Estimated by a model fitted to DFT

According to ML-r2SCAN+rVV10, Pm-3m SmRh(100) on Pnma PdSi(011) has an interface separation energy of 3.74 J/m^2.
According to ML-r2SCAN+rVV10, the orthorhombic LaLuO3(100)/tetragonal PbTiO3(100) interface has an interface separation energy of 1.93 J/m^2.
At the ML-r2SCAN+rVV10 level, the tetragonal MoSi2(001)/hexagonal MoTe2(0001) interface (remark: this method failed a lab check: work of separation) shows an interface separation energy of 0.63 J/m^2.
According to ML-r2SCAN+rVV10, the hexagonal ScB2(10-11)/hexagonal GaS(0001) interface (remark: this method failed a lab check: work of separation) has an interface separation energy of 0.53 J/m^2.
At the ML-r2SCAN+rVV10 level, the cubic NdB6(111)/hexagonal MoP(0001) interface shows an interface separation energy of 3.61 J/m^2.
At the ML-r2SCAN+rVV10 level, Pm-3m HoHg(110) on Pnma Sr3GeO(100) (remark: this method failed a lab check: work of separation) shows an interface separation energy of 1.28 J/m^2.
According to ML-r2SCAN+rVV10, Na(110) in contact with Mo2N(001) (remark: this method has passed no lab check, and failed one on pairs that react) has a work of interfacial separation per unit area of 1.16 J/m^2.
At the ML-r2SCAN+rVV10 level, the α-W(110)/orthorhombic MgB4(101) interface (remark: this method failed a lab check: work of separation) shows an interface separation energy of 2.85 J/m^2.
According to ML-r2SCAN+rVV10, P63/mcm Ta5N6(10-10) on Pm-3n Nb3Ge(100) has an interface separation energy of 4.7 J/m^2.
According to ML-r2SCAN+rVV10, I4/mmm SrGa4(101) on Fm-3m GdSb(100) has an interface separation energy of 1.31 J/m^2.
According to ML-r2SCAN+rVV10, the rhombohedral RbNdS2(10-11)/cubic ZnSe(110) interface has an interface separation energy of 0.36 J/m^2.
According to ML-r2SCAN+rVV10, the hexagonal Ho(0001)/Co2Si-type Ni2Ge(101) interface has an interface separation energy of 3.47 J/m^2.
According to ML-r2SCAN+rVV10, the tetragonal Ti2N(110)/antifluorite Na2Te(111) interface (remark: this method failed a lab check: work of separation) has an interface separation energy of 0.91 J/m^2.
At the ML-r2SCAN+rVV10 level, the cubic ScNiBi(100)/tetragonal BaZrN2(001) interface shows an interface separation energy of 1.62 J/m^2.
According to ML-r2SCAN+rVV10, the L12 ScRh3(111)/L12 PaIr3(100) interface has an interface separation energy of 4.43 J/m^2.
According to ML-r2SCAN+rVV10, R-3m PtCoO2(01-12) on Pnnm Pd2B(010) has an interface separation energy of 1.71 J/m^2.
According to ML-r2SCAN+rVV10, P-3m1 HfTe2(0001) on F-43m GaP(111)B (remark: this method failed a lab check: work of separation) has an interface separation energy of 0.45 J/m^2.
At the ML-r2SCAN+rVV10 level, the t-ZrO2(101)/orthorhombic Cu3AsS4(010) interface shows an interface separation energy of 0.73 J/m^2.
At the ML-r2SCAN+rVV10 level, the tetragonal Cu2CdSiTe4(110)/stannite-type Cu2CdGeTe4(110) interface shows an interface separation energy of 1.21 J/m^2.
At the ML-r2SCAN+rVV10 level, Al3Sc(111) in contact with SrVO3(110) (remark: this method has passed no lab check, and failed one on pairs that react) shows a work of interfacial separation per unit area of 1.64 J/m^2.
At the ML-r2SCAN+rVV10 level, I4/m Hf5Te4(100) on P-3m1 PdTe2(0001) shows an interface separation energy of 0.72 J/m^2.
According to ML-r2SCAN+rVV10, Al(111) in contact with ZrSi2(001) (remark: this method has passed no lab check, and failed one on pairs that react) has a work of interfacial separation per unit area of 2.15 J/m^2.
At the ML-r2SCAN+rVV10 level, Pm-3m VTc(110) on R-3m CdCN2(11-20) (remark: this method failed a lab check: work of separation) shows an interface separation energy of 2.04 J/m^2.
According to ML-r2SCAN+rVV10, the antifluorite K2S(110)/C-type Dy2O3(110) interface has an interface separation energy of 0.98 J/m^2.
According to ML-r2SCAN+rVV10, the D0a Cu3Al(100)/hexagonal MnSb(10-11) interface has an interface separation energy of 2.11 J/m^2.
At the ML-r2SCAN+rVV10 level, the B1 MgO(100)/cubic KCl(100) interface shows an interface separation energy of 0.27 J/m^2.
According to ML-r2SCAN+rVV10, the L12 TmIn3(111)/trigonal CaMg2Bi2(0001) interface (remark: this method failed a lab check: work of separation) has an interface separation energy of 0.98 J/m^2.
According to ML-r2SCAN+rVV10, the monoclinic Ba2Bi2O5(100)/emplectite BiCuS2(001) interface has an interface separation energy of 0.63 J/m^2.
At the ML-r2SCAN+rVV10 level, the fcc Cu(111)/foordite SnNb2O6(001) interface (remark: this method failed a lab check: work of separation) shows an interface separation energy of 0.89 J/m^2.
According to ML-r2SCAN+rVV10, P21/m Ta2Se3(10-1) on P-4m2 HgCdTe2(001) [zincblende (100)] (remark: this method failed a lab check: work of separation) has an interface separation energy of 0.31 J/m^2.
At the ML-r2SCAN+rVV10 level, R-3m Y2C(0001) on P63/mcm Ta5N6(0001) shows an interface separation energy of 1.95 J/m^2.
According to ML-r2SCAN+rVV10, the tetragonal V3B2(201)/antifluorite K2Te(110) interface (remark: this method failed a lab check: work of separation) has an interface separation energy of 0.95 J/m^2.